Estimates from a network trained on simulations

Te_{i} in Mg10Be3Cd2Te15 (#155) was studied in ML-r2SCAN+rVV10 with HSE06 band edges (remark: further charges may be stable), where its trap level Et − Ev (+/0) equals 0.47 eV.
Within ML-DFT-r2SCAN, amorphous B0.55Al0.45OxNy (N/(N+O) = 0.13) (remark: a learned potential made the glass) is found to have a static relative permittivity εr of 6.03.
La6Ti21Tl3Fe2Sn3B30 (#63) was studied in ML-DFT-r2SCAN, where its estimated band gap equals 0.00 eV.
Nb3CrFe8 (R3m) was studied in ML-DFT-r2SCAN (remark: without LO-TO splitting), where its ω_max(Γ) equals 377 cm^-1.
Within ML-DFT-HSE06, NaCdInCl6 (#163) is found to have an estimated band gap of 4.93 eV.
amorphous Al0.49Si0.3Bi0.21OxNy (N/(N+O) = 0.46) was studied in ML-r2SCAN+rVV10 (remark: a learned potential made the glass), where its Young's modulus equals 137 GPa.
Within ML-r2SCAN+U, LiY(CO3)2 (#122) is found to have an effective mass of holes of 4.2 mₑ.
CuPd(110) on a N-terminated Ti3AlN(111) substrate was studied in ML-r2SCAN+rVV10 (remark: this method failed a lab check), where its W_sep equals 3.54 J m-2.